Estimates for ideal, clean interfaces

compound  functional  remark  work of separation [J/m²]
Fm-3m LaSe(100) on Pm-3m YMg(100)  ML-estimated r2SCAN+rVV10  -  1.2
Ti2GaN(10-10) [P63/mmc] on top of LiBr(110) [Fm-3m]  ML-estimated r2SCAN+rVV10  this method failed a lab check: work of separation  0.4